Output of a DFT surrogate for real and hypothetical materials (not first-principles results).

1. LaYSb2O8 (I-4), at 300 K: ML-r2SCAN+U lattice thermal conductivity κ$_l$ in the absence of isotopic disorder 3.4 W/mK
2. Zn$_2$YO$_4$ (No. 74): ML-r2SCAN shear modulus of elasticity 46.6 GPa